Surrogate-model predictions

| Compound | Theory | W_sep [J m-2] |
|---|---|---|
| MgAg (110) [Pm3̄m] on a Sc₂C (011̄1) [P3̄m1] substrate | ML-r²SCAN+rVV10 | 1.69 |
| PtSe₂ (0001) [P3̄m1] on a ZrNi₃ (101̄0) [P6₃/mmc] substrate | ML-r²SCAN+rVV10 | 2.06 |